Surrogate-model predictions

{"compound": "zinc-blende ZnSe", "system": "0 state of Ge_Zn bound to a nearest-neighbour Zn vacancy", "method": "ML-HSE06", "migration barrier [eV]": 1.82}
{"compound": "HfO2", "space_group": "Pca21", "system": "Cr in interstitial configuration in charge state +2, polar orthorhombic", "method": "ML-estimated HSE06", "hopping barrier for long-range diffusion [eV]": 2.77}
{"compound": "AlN", "system": "Sb_int in charge state 0, wurtzite", "method": "ML-estimated r2SCAN", "migration barrier [eV]": 1.34}
{"compound": "rhombohedral LiTaO3", "system": "Br on interstitial sites in the +1 charge state", "method": "ML-predicted r2SCAN", "energy barrier for diffusion (excluding formation) [eV]": 1}
{"compound": "fcc Au", "system": "Mo_Au + V_Au complex", "method": "estimated r2SCAN", "diffusion barrier [eV]": 1.04}
{"compound": "zinc-blende GaSb", "system": "diffusing Pt interstitials [0]", "method": "surrogate HSE06", "rate-limiting migration barrier [eV]": 0.56}
{"compound": "zinc-blende BAs", "system": "interstitial O atom [-2]", "method": "ML-estimated r2SCAN", "diffusion barrier [eV]": 1.69}
{"compound": "orthorhombic YF3", "system": "Ge atom at an interstitial site carrying total charge 0", "method": "ML-r2SCAN", "migration barrier [eV]": 0.69}